Estimates, from a fitted model

For each compound: ML-estimated shear modulus G [GPa]; ML-estimated Debye characteristic temperature [K]; ML-estimated Young's modulus [GPa]; ML-estimated thermal conductivity [W/(m K)]
Co2AlB2 119 684 294 23
RuNi6SiC4 79 417 209 12
TiZnFe2Sb2 50.1 315 130 6.3
Mn2.3085Cr0.1215Fe0.47Ba0.12Al1.98Si3O12 94 702 229 4.1
Sm4Mg4Si4Ge 54 381 125 2.8
BeLiBrF8 9.6 254 23.6 1.2
Ni3Se 46.9 306 128 12
Ti0.2036Cr0.112Mo0.6815O0.0018 78 395 213 42
Mg4Cd2Si3 43.3 412 101 3.8
Y1.3425Ho0.15Hg3Te0.01Pb0.4975 26.8 167 73 11
BaO0.9S0.1 31.2 259 81 1.4
Li6Ge2SBr3N3 23.5 328 59 1.8
Ti2AlC0.56N0.44 122 730 287 31
WPrO4 61 380 157 2.9
Ni4Ho3Si4 72 385 184 14
CrC2 117 746 285 29